Estimated by a model fitted to DFT

Calculations on a Nb(110) coating on ZnTiO₃(0001) (ilmenite structure) with ML-predicted r²SCAN+rVV10 (remark: this method failed a lab check: a work of adhesion's change between two substrates) yield a work of separation of 1.67 J/m².
With ML-predicted r²SCAN+rVV10, we obtain for Fm-3m LiBr(110)/Ia-3 La₂O₃(110) a work of separation of 0.93 J/m².
With ML-predicted r²SCAN+rVV10, we obtain for P4/mmm CoPt(101)/R-3m NaErS₂(10-11) (remark: this method failed a lab check: work of separation) a work of separation of 1.35 J/m².
With ML-predicted r²SCAN+rVV10, we obtain for Fm-3m PbS(110) on P21/m HfS3(001) a work of separation of 0.34 J/m².
Calculations on Fd-3m LuRh₂(110)/Pm-3m MgAu(110) with ML-predicted r²SCAN+rVV10 yield a work of separation of 2.78 J/m².
Calculations on Pm-3m Sc3InN(110) on P63/mmc MoTe2(0001) with ML-predicted r²SCAN+rVV10 (remark: this method failed a lab check: work of separation) yield a work of separation of 1.15 J/m².
Calculations on P6/mmm BaAg₅(10-10)/P-3m1 SrMg₂N₂(10-11) with ML-predicted r²SCAN+rVV10 (remark: this method failed a lab check: work of separation) yield a work of separation of 1.2 J/m².
Calculations on Fd-3m SrPd2(110) on Pm-3m BaMoO3(110) with ML-predicted r²SCAN+rVV10 yield a work of separation of 1.6 J/m².
Calculations on Fm-3m Pd(100)/P6₃/mmc Pm(0001) with ML-predicted r²SCAN+rVV10 yield a work of separation of 4.35 J/m².
With ML-predicted r²SCAN+rVV10, we obtain for P6₃/mcm Zr₅Al₃C(0001)/Pm-3m LuPd(111) a work of separation of 3.79 J/m².
With ML-predicted r²SCAN+rVV10, we obtain for Pm-3m ScPd₃(100)/Pnma BaCl₂(001) (remark: this method failed a lab check: work of separation) a work of separation of 0.86 J/m².
Calculations on Fm-3m Fe3Si(111) on P4/nmm BiOI(001) with ML-predicted r²SCAN+rVV10 (remark: this method failed a lab check: work of separation) yield a work of separation of 0.63 J/m².
Calculations on I4₁/amd HfSiO₄(101)/I-42m Cu₂WS₄(001) with ML-predicted r²SCAN+rVV10 yield a work of separation of 0.38 J/m².
Calculations on C2/m NiPS₃(001)/P6₃/mmc K₃Sb(0001) with ML-predicted r²SCAN+rVV10 yield a work of separation of 0.58 J/m².
Calculations on P-3m1 Ta2C(0001) on Pm-3m ScPd3(100) with ML-predicted r²SCAN+rVV10 yield a work of separation of 4.95 J/m².
Calculations on P4/mmm FePt(001)/Pnma PtSi(101) with ML-predicted r²SCAN+rVV10 yield a work of separation of 3.73 J/m².
With ML-predicted r²SCAN+rVV10, we obtain for Pnma MoO₃(100)/Amm2 BaTiO₃(010) a work of separation of 0.43 J/m².
With ML-predicted r²SCAN+rVV10, we obtain for a NiAl(110) coating on Si-terminated W₅Si₃(110) (W5Si3 structure) (remark: this method has passed no lab check, and failed one on pairs that react) a work of separation of 2.83 J/m².
With ML-predicted r²SCAN+rVV10, we obtain for Im-3m Cs(110)/Fm-3m TiN(100) a work of separation of 0.34 J/m².
With ML-predicted r²SCAN+rVV10, we obtain for Fm-3m Li₂Se(111)/Fm-3m Rb₂O(111) a work of separation of 0.59 J/m².
Calculations on Fm-3m NdTe(100)/P-6m2 GaSe(0001) with ML-predicted r²SCAN+rVV10 (remark: this method failed a lab check: work of separation) yield a work of separation of 0.4 J/m².
With ML-predicted r²SCAN+rVV10, we obtain for Pm-3m TiRe(100)/Cmcm NbB(001) a work of separation of 6.08 J/m².
Calculations on Cmcm YSi(111)/P6₃/mmc Hf(10-10) with ML-predicted r²SCAN+rVV10 yield a work of separation of 2.81 J/m².
Calculations on a Li(110) coating on ZnWO₄(010) (wolframite structure) with ML-predicted r²SCAN+rVV10 (remark: this method failed a lab check: a work of adhesion's change between two substrates) yield a work of separation of 1.81 J/m².